Within ML-r2SCAN+rVV10, bilayer WCoTe2 (remark: this method failed a lab check) is found to have a work of separation of 0.365 J/m².

Within ML-r2SCAN+rVV10, the NbIrTe4 homobilayer (remark: this method failed a lab check) is found to have a work of separation of 0.364 J/m².

Within ML-r2SCAN+rVV10, the Sb2PO5(OH) homobilayer (remark: this method failed a lab check) is found to have a work of separation of 0.318 J/m².

the LuSSe4 homobilayer was studied in ML-r2SCAN+rVV10 (remark: this method failed a lab check), where its work of separation equals 0.294 J/m².